Values estimated by a neural network for possibly hypothetical materials (not calculations).

Calculations on AuGe$_{2}$Te$_{2}$ (C2/c) with ML-HSE06 yield an estimated bandgap energy of 0.00 eV.
Calculations on KSr2I5 (P21/c) with ML-HSE06 yield an estimated bandgap energy of 4.76 eV.